Neural-network predictions for real and hypothetical materials (not first-principles results):

ML-r2SCAN+U gives orthorhombic SnCuO2 (No. 74) a shear modulus of 32.3 GPa.

ML-r2SCAN predicts that tetragonal ZrLiSi (No. 129) has a shear modulus of 66 GPa.